Surrogate-model predictions

* La(001) on B-ended VB2(0001) (aluminium diboride structure): ML-predicted r2SCAN+rVV10 (remark: this method has passed no lab check, and failed one on pairs that react) work of separation (WoS) 4 J/m2
* Ni3C(10-14) (R-3c) with a LaZn(110) (Pm-3m) overlayer: ML-predicted r2SCAN+rVV10 work of interfacial separation 3.5 J/m2
* TbAs(100) (Fm-3m) with a Ta2C(10-10) (P-3m1) overlayer: ML-predicted r2SCAN+rVV10 work of interfacial separation 2.9 J/m2
* KBr(110) (Fm-3m) with a LuMg(110) (Pm-3m) overlayer: ML-predicted r2SCAN+rVV10 (remark: this method failed a lab check: work of separation) work of interfacial separation 0.5 J/m2